# A fitted model's guesses for real and hypothetical materials

ML-DFT-r2SCAN run on Ta3Os2C3 (I4/mmm) finished: unscreened intraband plasma energy = 5.01 eV
ML-r2SCAN+U and HSE06 run on Bi12FeH20 (I222) finished: maximum thickness-mode electromechanical coupling coefficient k_t² = 0.96 %
ML-DFT-HSE06 run on FeMnF6 (R-3) finished: αe = 8.8 Å³ per formula unit
ML-DFT-r2SCAN run on Al3Mn3Si2 (R32) finished: cohesive energy (E_coh) = 3.88 eV per atom
ML-DFT-r2SCAN run on Sr2Ge5Mn4 (Fmmm) finished: absorption cross section per unit volume of a small sphere in water from 700 to 1350 nm = 5.31 μm²/μm³
ML-DFT-r2SCAN run on La8GaGe2 (C2/m) finished: ρλ along the worst axis = 36.1 ×10⁻¹⁶ Ω m²
ML-DFT-r2SCAN run on TbYGa12CuPd (P4/mmm) finished: absorption cross section per unit volume of a small sphere in water from 400 to 700 nm = 9.5 μm²/μm³
ML-DFT-r2SCAN run on Mg4Pd5Bi (P4/mmm) finished: minimum plasma frequency = 4.83 eV